Read every value below as a machine-learned estimate of what the stated method would give, not as a calculation or measurement. Some random noise has been added.

The ML-r2SCAN functional places the relaxed separation energy per unit area for Cu(111) deposited over a sheet density of 1.9e14 Ti atoms per cm² on N-ended tungsten carbide-type TaN(10-12) (remark: not checked against measurements) at 1.95 J/m2.
The short answer is that the ML-r2SCAN work of separation for the Au(001)/TaB(101) (CrB structure) boundary decorated with F at a coverage of 0.89 ML (remark: not checked against measurements) is 0.14 J/m².
Turning to an interface holding 1.2e15 atoms/cm² of H between Cu(111) and IrO2(101) (rutile structure) (remark: this method has passed no lab check, and failed one on pairs that react), the ML-r2SCAN+rVV10 relaxed film-substrate work of separation amounts to 1.5 J/m².
Result for an overlayer of Pt(001) on wolframite-type InTaO4(010) with Cl impurities at 1.3e15 cm⁻² at the buried interface (remark: not checked against measurements), ML-r2SCAN level, relaxed work of adhesion: 0.2 J/m2.
The ML-r2SCAN+rVV10 data give the film-substrate work of separation (including relaxation, with the impurity remaining on the surface where it is more stable) for a layer of Ir(111) on a substrate of Si3N4(0001) (α-silicon nitride structure) with a sheet density of 3.9e14 B atoms per cm² sandwiched between them (remark: this method failed its lab check) as 2.7 J/m2.
System: an interface holding 0.56 ML of Mn between Zn(0001) and Ti-ended Ti2AlC(0001) (211 MAX structure) (remark: not checked against measurements); functional: ML-r2SCAN; relaxed work of separation (impurity left on the energetically preferred surface): about 3.63 J/m².
For a system consisting of a film of Rh(001) on CaF2(111) (fluorite structure) with 5.9 atoms of C per square nanometre at the interface (remark: not checked against measurements), the ML-r2SCAN relaxed adhesion energy (work per area to split the interface, minimized over which surface keeps the impurity) is 0.1 J/m².
Our ML-r2SCAN+rVV10 estimate of the relaxed work of separation for an overlayer of Ru(0001) on C-ended WC(0001) (tungsten carbide structure) with 7.5 C atoms per square nanometre at the buried interface (remark: this method has passed no lab check, and failed one on pairs that react) is 3.2 J/m².
Next is Hf-ended aluminium diboride-type HfB2(0001) coated with Pb(111), with 11.8 atoms of B per square nanometre at the boundary (remark: not checked against measurements), where ML-r2SCAN puts the relaxed work of separation (cost per unit area of detaching the film, with the impurity on the more favourable face) at 2.1 J/m2.
Next is W(110)/B-type pentoxide-type Nb2O5(110) with 3.4 atoms/nm² of H between film and substrate (remark: not checked against measurements), where ML-r2SCAN puts the interfacial work of separation (both surfaces relaxed, impurity retained by the one that binds it more strongly) at 1.19 J/m².
Going by ML-r2SCAN, the relaxed work of separation (cost per unit area of detaching the film, with the impurity on the more favourable face) for Ru(0001)/HfO2(111) (baddeleyite structure) with 7.2e14 H atoms per square centimetre between film and substrate (remark: not checked against measurements) should be about 0.55 J/m².
Within the ML-r2SCAN approximation, the interfacial work of separation for a film of Ru(0001) on rutile-type TiO2(110) with Al at a dose of 2.6e14 cm^-2 at the interface (remark: not checked against measurements) takes the value about 1.2 J/m2.
In the case of Sb(0001)/S-ended Ti2SC(0001) (211 MAX structure) with B impurities at 2.8e14 cm⁻² between film and substrate (remark: this method has passed no lab check, and failed one on pairs that react), the relaxed adhesion energy (work per area to split the interface, minimized over which surface keeps the impurity) from ML-r2SCAN+rVV10 is 0.3 J/m2.
Going by ML-r2SCAN, the relaxed film-substrate work of separation for the NiAl(110)/fluorite-type ThO2(111) interface with N at 3.2 atoms per nm² (remark: not checked against measurements) should be 0.8 J/m².
As for the Zn(0001)/rutile-type TiO2(110) interface with B at a coverage of 0.38 ML (remark: not checked against measurements), the work of adhesion (energy per area to part the interface into relaxed surfaces, leaving the impurity where the energy is lower) with ML-r2SCAN comes out at 0.4 J/m².
The short answer is that the ML-r2SCAN+rVV10 work of separation (relaxed, with the impurity staying on whichever surface gives the lower energy) for Pd(001) on ZnO(10-10) (wurtzite structure) with Cl at 3.6 atoms per nm² trapped beneath the film (remark: this method failed a lab check: a work of adhesion's change between two substrates) is 0.5 J/m2.
The ML-r2SCAN+rVV10 relaxed separation work (lower of the values for leaving the impurity on the film or on the substrate) for a film of Os(0001) on YF3(001) (β-YF3 structure) with 9.2e14 C atoms per square centimetre at the interface (remark: this method failed a lab check: a work of adhesion's change between two substrates) is 0.54 J/m2.
For the Zn(0001)/NbB(111) (CrB structure) stack with 9.7 atoms of H per square nanometre between the layers (remark: not checked against measurements), the impurity-modified work of separation at the ML-r2SCAN level of theory is 1.0 J/m2.
